formula	space group	method	transverse speed of sound [km/s]
RhIn3	P42/mnm	ML-r²SCAN	2.29